Estimated by a model fitted to DFT

Pm-3m TbZn(100) on Fd-3m Ge(110) by ML-predicted r2SCAN+rVV10 (remark: this method failed a lab check: work of separation) -> work per unit area to separate the interface into two free surfaces 2.61 J/m²
LaZn$_5$(0001) (P6/mmm)/Mo$_2$C(010) (Pbcn) junction by ML-predicted r2SCAN+rVV10 -> work per unit area to separate the interface into two free surfaces 3.38 J/m²
SiSe$_2$(100) (Ibam)/BaMg$_2$Bi$_2$(0001) (P-3m1) junction by ML-predicted r2SCAN+rVV10 -> work per unit area to separate the interface into two free surfaces 0.2 J/m²
I41md NbP(101) on R-3m NaYS2(0001) by ML-predicted r2SCAN+rVV10 (remark: this method failed a lab check: work of separation) -> work per unit area to separate the interface into two free surfaces 0.37 J/m²
RhTe(10-10) (P6$_3$/mmc)/Co$_2$MnGa(110) (Fm-3m) junction by ML-predicted r2SCAN+rVV10 -> work per unit area to separate the interface into two free surfaces 2.28 J/m²
CoGe(100) (C2/m)/MgBr$_2$(0001) (P-3m1) junction by ML-predicted r2SCAN+rVV10 (remark: this method failed a lab check: work of separation) -> work per unit area to separate the interface into two free surfaces 0.24 J/m²
Ir(110) (Fm-3m)/PdHg(110) (P4/mmm) junction by ML-predicted r2SCAN+rVV10 -> work per unit area to separate the interface into two free surfaces 3.27 J/m²
Cmce Ga(111) on F-43m AlSb(110) by ML-predicted r2SCAN+rVV10 (remark: this method failed a lab check: work of separation) -> work per unit area to separate the interface into two free surfaces 1.06 J/m²
Ta(110)/MgSiN$_2$(100) interface by ML-predicted r2SCAN+rVV10 (remark: this method failed its lab check) -> reversible work per unit area to separate the interface into two free surfaces 2.73 J/m²
NbSe$_2$(0001) (P6$_3$/mmc)/ErMg(111) (Pm-3m) junction by ML-predicted r2SCAN+rVV10 -> work per unit area to separate the interface into two free surfaces 2.78 J/m²
I-42d CuBSe2(101) on Pm-3m SrTiO3(100) by ML-predicted r2SCAN+rVV10 -> work per unit area to separate the interface into two free surfaces 0.68 J/m²
Al(111) (Fm-3m)/Ba$_2$ZnBi$_2$(011) (Ibam) junction by ML-predicted r2SCAN+rVV10 (remark: this method failed a lab check: work of separation) -> work per unit area to separate the interface into two free surfaces 0.96 J/m²
LaSb(100) (Fm-3m)/Ba$_3$P$_{14}$(010) (P2$_1$/c) junction by ML-predicted r2SCAN+rVV10 (remark: this method failed a lab check: work of separation) -> work per unit area to separate the interface into two free surfaces 0.56 J/m²
Immm K2PtS2(011) on P-62m CaAgP(10-10) by ML-predicted r2SCAN+rVV10 -> work per unit area to separate the interface into two free surfaces 0.65 J/m²
P6/mmm NdGa2(0001) on R-3m CdCl2(0001) by ML-predicted r2SCAN+rVV10 (remark: this method failed a lab check: work of separation) -> work per unit area to separate the interface into two free surfaces 1.13 J/m²
SrRuO$_3$(100) (Pnma)/NdPt$_2$(110) (Fd-3m) junction by ML-predicted r2SCAN+rVV10 -> work per unit area to separate the interface into two free surfaces 3.62 J/m²
YAlO$_3$(110) (Pnma)/ZnTiO$_3$(0001) (R-3) junction by ML-predicted r2SCAN+rVV10 -> work per unit area to separate the interface into two free surfaces 1.83 J/m²
I41md TaP(001) on P63/mcm Sc5Ge3(0001) by ML-predicted r2SCAN+rVV10 -> work per unit area to separate the interface into two free surfaces 3.32 J/m²
TiSi$_2$(021) (Cmcm)/Cu$_3$Au(110) (Pm-3m) junction by ML-predicted r2SCAN+rVV10 -> work per unit area to separate the interface into two free surfaces 3.09 J/m²
BaO$_2$H$_2$(001) (P2$_1$/c)/SrZnF$_4$(112) (I4$_1$/a) junction by ML-predicted r2SCAN+rVV10 -> work per unit area to separate the interface into two free surfaces 0.99 J/m²
P21/m Pt6Si5(001) on Pm-3m VTc(111) by ML-predicted r2SCAN+rVV10 -> work per unit area to separate the interface into two free surfaces 5.01 J/m²
Fm-3m Ni(100) on P-6m2 LiPd(10-10) by ML-predicted r2SCAN+rVV10 -> work per unit area to separate the interface into two free surfaces 3.42 J/m²
Hf$_3$Ge(100) (P4$_2$/n)/ZrTe(10-10) (P-6m2) junction by ML-predicted r2SCAN+rVV10 -> work per unit area to separate the interface into two free surfaces 1.88 J/m²
BaAg$_2$(121) (Imma)/GeO$_2$(10-10) (P3$_1$21) junction by ML-predicted r2SCAN+rVV10 (remark: this method failed a lab check: work of separation) -> work per unit area to separate the interface into two free surfaces 2.23 J/m²
Fe$_2$B(101) (I4/mcm)/Sr(10-11) (P6$_3$/mmc) junction by ML-predicted r2SCAN+rVV10 -> work per unit area to separate the interface into two free surfaces 2.03 J/m²
Cu$_3$TaTe$_4$(110) (P-43m)/Ag$_3$PO$_4$(110) (P-43n) junction by ML-predicted r2SCAN+rVV10 -> work per unit area to separate the interface into two free surfaces 0.98 J/m²
MoSi$_2$(101) (I4/mmm)/ThNi$_2$(0001) (P6/mmm) junction by ML-predicted r2SCAN+rVV10 -> work per unit area to separate the interface into two free surfaces 4.6 J/m²
P42/mnm TiO2(100) on P-3m1 SrMg2Bi2(10-11) by ML-predicted r2SCAN+rVV10 -> work per unit area to separate the interface into two free surfaces 0.71 J/m²
CuAl$_2$(211) (I4/mcm)/CdTe(110) (F-43m) junction by ML-predicted r2SCAN+rVV10 (remark: this method failed a lab check: work of separation) -> work per unit area to separate the interface into two free surfaces 0.77 J/m²
Ag(100) (Fm-3m)/Ni$_2$B(110) (I4/mcm) junction by ML-predicted r2SCAN+rVV10 -> work per unit area to separate the interface into two free surfaces 2.76 J/m²
Y(0001) on NaCl(110) (rock salt structure) by ML-predicted r2SCAN+rVV10 (remark: this method failed a lab check: a work of adhesion's change between two substrates) -> reversible work per unit area to separate the interface into two free surfaces 0.76 J/m²
C2/m NbTe2(20-1) on P63/mmc MoS2(0001) by ML-predicted r2SCAN+rVV10 (remark: this method failed a lab check: work of separation) -> work per unit area to separate the interface into two free surfaces 0.29 J/m²